Machine-learning estimates, not calculations

L12 ScRh$_3$ (110) grown on trigonal ZrTe$_2$ (0001); ML-predicted r2SCAN+rVV10; interfacial work of separation: 1.85 J/m2
cubic HfRu (111) grown on tetragonal K$_2$HgO$_2$ (001); ML-predicted r2SCAN+rVV10 (remark: this method failed a lab check: work of separation); interfacial work of separation: 2.38 J/m2
cubic HoTl (111) grown on orthorhombic CaAg (010); ML-predicted r2SCAN+rVV10; interfacial work of separation: 1.51 J/m2
SiO$_2$ (001) (I$\bar{4}$2d) grown on rhombohedral SrNiF$_6$ (10$\bar{1}$0); ML-predicted r2SCAN+rVV10; interfacial work of separation: 1.55 J/m2
fcc Cu (110) grown on cubic ScSe (100); ML-predicted r2SCAN+rVV10; interfacial work of separation: 1.54 J/m2
Pm-3m Sc3InN(111) on P63/mmc Ru(0001); ML-predicted r2SCAN+rVV10; interfacial work of separation: 4.32 J/m2
Im-3m Nb(110) on I4/mcm Mo2B(101); ML-predicted r2SCAN+rVV10; interfacial work of separation: 5.14 J/m2
cubic AuZn (111) grown on cubic HfB$_{12}$ (111); ML-predicted r2SCAN+rVV10; interfacial work of separation: 2.61 J/m2